Machine-learning estimates

Q: What does ML-DFT-HSE06 give for the point defect Ta_Zr in zirconium(IV) sulfide (R-3m) (remark: further charges may be stable)?
A: The donor level (+/0) above E_v is 1.39 eV.

Q: What does ML-DD-RSH-CAM give for the point defect V_Zr in Ir2Zr2SbAs (Pm) (remark: further charges may be stable)?
A: The donor level (+/0) above E_v is 0.25 eV.

Task: estimate the ML-DFT-HSE06 result for Mn on Y's site in YSF (P21/m) (remark: further charges may be stable).
Answer: donor level (+/0) above E_v 0.27 eV

Q: What does ML-r2SCAN with HSE06 band edges give for the point defect V_Zn in ZnCaSiO4 (Pnma) (remark: further charges may be stable)?
A: The donor level (+/0) above E_v is 0.80 eV.

Q: What does ML-r2SCAN with HSE06 band edges give for In vacancy in InAlO3 (P63/mmc) (remark: further charges may be stable)?
A: The donor level (+/0) above E_v is 1.05 eV.

Q: What does ML-r2SCAN with HSE06 band edges give for the point defect V_S in ZrMgNa2S4 (P2/m) (remark: further charges may be stable)?
A: The donor level (+/0) above E_v is 2.12 eV.

Task: estimate the ML-r2SCAN with HSE06 band edges result for F on O's site in Zn2SnO4 (Imma) (remark: further charges may be stable).
Answer: donor level (+/0) above E_v 2.80 eV

Task: estimate the ML-DD-RSH-CAM result for the point defect Er_Ca in monocalcium silicate (C2/c) (remark: further charges may be stable; 4f levels left out).
Answer: donor level (+/0) above E_v 7.90 eV

Q: What does ML-r2SCAN with HSE06 band edges give for the point defect Ti_O in Ca5Te2O9 (P321) (remark: further charges may be stable)?
A: The donor level (+/0) above E_v is 2.23 eV.

Q: What does ML-r2SCAN with HSE06 band edges give for the point defect Zn_i in Bi2ZnSe4 (Fd-3m) (remark: further charges may be stable)?
A: The donor level (+/0) above E_v is 1.00 eV.

Q: What does ML-DFT-HSE06 give for As on Si's site in BeZnSi2P4 (I-4) (remark: further charges may be stable)?
A: The donor level (+/0) above E_v is 1.65 eV.

Q: What does ML-DFT-HSE06 give for P vacancy in Al3Ni4Ge2P3O20 (P1) (remark: further charges may be stable)?
A: The donor level (+/0) above E_v is 1.43 eV.

Task: estimate the ML-r2SCAN with HSE06 band edges result for Hf on Sc's site in Sc2Si2O7 (C2/m) (remark: further charges may be stable).
Answer: donor level (+/0) above E_v 5.62 eV

Task: estimate the ML-DD-RSH-CAM result for the point defect Ta_Ag in TaAg3O4 (P-43m) (remark: further charges may be stable).
Answer: donor level (+/0) above E_v 2.68 eV

Task: estimate the ML-r2SCAN with HSE06 band edges result for interstitial O in CaTiO3 (R3c) (remark: further charges may be stable).
Answer: donor level (+/0) above E_v 1.22 eV

Q: What does ML-DFT-HSE06 give for the point defect In_Cd in CdCuAgSiSe4 (I-4) (remark: further charges may be stable)?
A: The donor level (+/0) above E_v is 1.33 eV.

Q: What does ML-DFT-HSE06 give for the point defect Tm_Hg in Cd3HgTe4 (P-4m2) (remark: further charges may be stable; 4f levels left out)?
A: The donor level (+/0) above E_v is 1.10 eV.

Q: What does ML-DFT-HSE06 give for the point defect K_Ta in potassium tantalum oxide (Pnnm) (remark: further charges may be stable)?
A: The donor level (+/0) above E_v is 1.13 eV.

Q: What does ML-DFT-HSE06 give for the point defect Se_P in boron monophosphide (P63mc) (remark: further charges may be stable)?
A: The donor level (+/0) above E_v is 1.65 eV.

Task: estimate the ML-r2SCAN with HSE06 band edges result for Ho on Sr's site in SrMg3SiN4 (I41/a) (remark: further charges may be stable; 4f levels left out).
Answer: donor level (+/0) above E_v 3.38 eV

Q: What does ML-r2SCAN with HSE06 band edges give for the point defect v_O in cesium tetrafluorooxovanadate(V) (Pnma) (remark: further charges may be stable)?
A: The donor level (+/0) above E_v is 3.84 eV.

Q: What does ML-DD-RSH-CAM give for the point defect Mg_Ag in W2ScAgO8 (P1) (remark: further charges may be stable)?
A: The donor level (+/0) above E_v is 3.39 eV.

Q: What does ML-DD-RSH-CAM give for O vacancy in Bi3GaO6 (R-3) (remark: further charges may be stable)?
A: The donor level (+/0) above E_v is 2.72 eV.

Q: What does ML-r2SCAN with HSE06 band edges give for N on Y's site in GaYN2 (I-42d) (remark: further charges may be stable)?
A: The donor level (+/0) above E_v is 1.36 eV.

Task: estimate the ML-r2SCAN with HSE06 band edges result for the point defect H_i in OsCaTl2O6 (C2/m) (remark: further charges may be stable).
Answer: donor level (+/0) above E_v 0.92 eV

Q: What does ML-DD-RSH-CAM give for the point defect O_Si in cubic inverse perovskite Ca3SiO (remark: further charges may be stable)?
A: The donor level (+/0) above E_v is 0.22 eV.

Q: What does ML-DD-RSH-CAM give for the point defect Ag_Ga in Ga2GeO5 (Cmcm) (remark: further charges may be stable)?
A: The donor level (+/0) above E_v is 1.87 eV.

Q: What does ML-DFT-HSE06 give for the point defect F_O in AlGaO3 (Pna21) (remark: further charges may be stable)?
A: The donor level (+/0) above E_v is 5.29 eV.

Task: estimate the ML-r2SCAN+rVV10 with HSE06 band edges result for the point defect O_As in GaIn3As4 (P-43m) (remark: further charges may be stable).
Answer: donor level (+/0) above E_v 0.54 eV

Q: What does ML-r2SCAN+rVV10 with HSE06 band edges give for the point defect V_P in NiSi3P4 (Cm) (remark: further charges may be stable)?
A: The donor level (+/0) above E_v is 0.24 eV.

Task: estimate the ML-r2SCAN+rVV10 with HSE06 band edges result for the point defect F_S in NbAg3S4 (P-43m) (remark: further charges may be stable).
Answer: donor level (+/0) above E_v 1.38 eV

Task: estimate the ML-DFT-HSE06 result for the point defect Sb_Al in Ga2AlSb3 (P-1) (remark: further charges may be stable).
Answer: donor level (+/0) above E_v 0.73 eV